Neural-network predictions for materials that may not exist (not calculations).

At the ML-r2SCAN level, Pt₁₂TeZn₃ (space group P4/mmm, tetragonal) shows a reflectivity at 633 nm of 64.6 %. At the ML-r2SCAN level, Cu₃Sn₂Ti₄ (space group C2/m, monoclinic) shows a reflectivity at 633 nm of 51.5 %.